Estimated by a model fitted to DFT

| formula | space group | case | functional | result |
|---|---|---|---|---|
| monoclinic hafnium dioxide | - | vanadium at an interstitial site complexed with nitrogen at an interstitial site | estimated hybrid DFT (HSE06) | E_b (energy cost of separating the pair) for N_i^{0} + vanadium_i^{2+} ⇌ (N_i-vanadium_i)^{2+} 1.63 eV |
| α-aluminium oxide | R-3c | V_Al-Fe_Al | surrogate hybrid DFT (HSE06) | E_b (energy cost of separating the pair) for Fe_Al^{1+} + V_Al^{0} ⇌ (Fe_Al-V_Al)^{1+} 0.88 eV |
| 4H-carborundum | P63mc | vanadium at an interstitial site complexed with a substitutional lithium impurity at the silicon site | estimated hybrid DFT (HSE06) | E_b (energy cost of separating the pair) for Li_Si^{2-} + vanadium_i^{1+} ⇌ (Li_Si-vanadium_i)^{1-} 3.6 eV |
| bixbyite indium sesquioxide | - | H_i-Al_In | ML-predicted hybrid DFT (HSE06) | E_b (energy cost of separating the pair) for n-type limit, E_F = E_c 0.23 eV |